Estimates, from a fitted model

Each compound, then its ML-estimated formation enthalpy [eV/atom]
Ni0.04Fe0.983Sb (P63/mmc): -0.09
BaSrAlF7: -4.13
Fe3BiBr9: -0.75
HfBr4 (I41/amd, No. 141): -1.57
Sr3H4Au2O8: -1.63
YTm2H9: -0.63
B2Se3: -0.23
CeSb0.29Ni4.71: -0.35
HgP2: -0.06
K2SO3 (P21/c, No. 14): -1.95
Ta6Mn3S11: -1.16
Rb3FeS3: -1.20
MgTe3Co2O12: -1.47
CeOF: -4.15
Zn(AlCl4)Cl: -1.68
NaMnO4: -1.36
Ca2W3O8: -2.52
Mo0.79Pt2.21: -0.22
HfZr14N17: -1.87
Cd0.04P0.96: -0.04
Cr2Mo: 0.04
Al0.8835In0.0465B2: -0.11
SrCrS4: -1.13
ZnH8I2O4: -0.99
ScAu5: -0.42
Br4ErH: -1.56
NaVS2F2: -1.94
LaCe3O6: -3.78
Cs3YBr6: -2.19
CeC (Fm-3m, No. 225): -0.48
TiPtNi2: -0.63
K3Gd6SbF24: -3.93